Output of a DFT surrogate for real and hypothetical materials (not simulated directly).

We ran ML-r2SCAN+U+rVV10 on NaAgRuBr6 [C2, No. 5] and found that its mean electron effective mass is 6.8 m_e.
We ran ML-r2SCAN+rVV10 on K3GaSe3 [P21/c] and found that its mean electron effective mass is 0.32 m_e.
When Li2(NH3)8Se2 [P-1] is calculated with ML-r2SCAN+rVV10, the mean electron effective mass is 0.55 m_e.
When K10Na3PaMo4O21 [C2, No. 5] is calculated with ML-DFT-r2SCAN, the mean electron effective mass is 17.3 m_e.
We ran ML-r2SCAN+rVV10 on Ca3Se2O [Immm, No. 71] and found that its mean electron effective mass is 0.45 m_e.
We ran ML-DFT-r2SCAN on CsNaFe2Si2O8 [P21] and found that its mean electron effective mass is 42 m_e.
We ran ML-r2SCAN+U+rVV10 on Mn5AgH9Br3 [C2/m, No. 12] and found that its mean electron effective mass is 1.79 m_e.
When LaHAs2O7·3H2O [Aea2, No. 41] is calculated with ML-r2SCAN+rVV10, the mean electron effective mass is 0.65 m_e.
We ran ML-r2SCAN+U on Ca2NiHfO6 [P2_1/c, No. 14] and found that its mean electron effective mass is 0.86 m_e.
When LiBP4O12 [Pbcn] is calculated with ML-DFT-r2SCAN, the mean electron effective mass is 0.59 m_e.
When Cd2VO4 [Pbam, No. 55] is calculated with ML-r2SCAN+U, the mean electron effective mass is 2.43 m_e.
We ran ML-r2SCAN, without spin-orbit coupling, over all directions on Sr6SiGeO10 [R3] and found that its mean electron effective mass is 0.47 m_e.
We ran ML-DFT-r2SCAN on KCuZnF6 [Imma, No. 74] and found that its mean electron effective mass is 3.7 m_e.
When K6Ca3Mg2NiCl18 [Pc, No. 7] is calculated with ML-r2SCAN+U, the mean electron effective mass is 37 m_e.
We ran ML-HSE06 without spin-orbit coupling, over all directions on BaVO3Cl [Pnma, No. 62] (carriers: electrons) and found that its mean electron effective mass is 2.9 m_e.
We ran ML-DFT-r2SCAN on RbCd4P3 [R-3m, No. 166] and found that its mean electron effective mass is 0.092 m_e.